{"formula": "Y2Mo3O12", "sg": "Pba2", "xc": "ML-r2SCAN shifted to the HSE06 gap", "direct absorption coefficient at 589 nm [per μm]": 0.0}
{"formula": "Na2P", "sg": "P-6m2", "case": "neutral P vacancy, P-rich", "xc": "ML-r2SCAN+rVV10", "unrelaxed E_form [eV]": 1.83}
{"formula": "AgScW2O8", "sg": "P2/c", "xc": "ML-r2SCAN", "cohesive energy per atom with spin-orbit coupling (SOC) [eV/atom]": 6.16}
{"formula": "PtMgO3", "sg": "Pbca, no. 61", "xc": "ML-HSE06", "refractive index anisotropy (Δn)": 0.245}